Machine-learning estimates for known or invented materials (not first-principles results).

With ML-DFT-r2SCAN, we obtain for Sn7Ag2Al7Ta2Y6 [P-42m] (remark: probably metallic, and in good metals electrons carry most of the heat) a κL,min of 0.698 W/m-K. With ML-r2SCAN+U, we obtain for MgTiBa2H6 [P1] a κL,min of 0.812 W/m-K. Calculations on quaternary Heusler AlNiCoMn with ML-DFT-r2SCAN (remark: probably metallic, and in good metals electrons carry most of the heat) yield a κL,min of 1.59 W/m-K. With ML-DFT-r2SCAN, we obtain for AlIn2BaB [Imm2] (remark: probably metallic, and in good metals electrons carry most of the heat) a κL,min of 0.638 W/m-K. With ML-DFT-r2SCAN, we obtain for Rh7Co [P-6m2] (remark: probably metallic, and in good metals electrons carry most of the heat) a κL,min of 1.22 W/m-K. Calculations on MgBr2Au [P4/mmm] with ML-DFT-r2SCAN yield a κL,min of 0.374 W/m-K. Calculations on Mn5Cs4I2Cl12 [Pmm2] with ML-r2SCAN+U yield a κL,min of 0.373 W/m-K. With ML-r2SCAN+rVV10, we obtain for HfAl2S5 [P63mc] a κL,min of 0.651 W/m-K. With ML-r2SCAN+rVV10, we obtain for F14H10As6U [P-1] a κL,min of 0.521 W/m-K. With ML-r2SCAN+rVV10, we obtain for GaZn2AgO4 [I-42m] a κL,min of 0.97 W/m-K. Calculations on Ca8Ti5 [R3m] with ML-DFT-r2SCAN (remark: probably metallic, and in good metals electrons carry most of the heat) yield a κL,min of 0.557 W/m-K. Calculations on CoP3Pd6Au3 [P-421c] with ML-DFT-r2SCAN (remark: probably metallic, and in good metals electrons carry most of the heat) yield a κL,min of 0.700 W/m-K. Calculations on PbPdBiGa [P4mm] with ML-DFT-r2SCAN (remark: probably metallic, and in good metals electrons carry most of the heat) yield a κL,min of 0.341 W/m-K. With ML-DFT-r2SCAN, we obtain for honeycomb IrNa2O3 a κL,min of 1.20 W/m-K. Calculations on YLiGe [P-62m] with ML-DFT-r2SCAN (remark: probably metallic, and in good metals electrons carry most of the heat) yield a κL,min of 0.91 W/m-K. Calculations on Co3NiGe [Cmcm] with ML-DFT-r2SCAN (remark: probably metallic, and in good metals electrons carry most of the heat) yield a κL,min of 1.32 W/m-K.